- triclinic IrAs3O9 in P-1, at T = 300 K: ML-r2SCAN meta-GGA v_median of heat-carrying phonons 2.61 km s⁻¹
- orthorhombic HgBaTe2 in Pmn21, at T = 300 K: ML-r2SCAN+rVV10 v_median of heat-carrying phonons 1.197 km s⁻¹